Machine-learning estimates for materials that may not exist (not calculations):

Pt$_{3}$Sn (111) on a zinc blende-type SiC (110) substrate by ML-r²SCAN+rVV10 with HSE06 band edges => n-type SBH 0.87 eV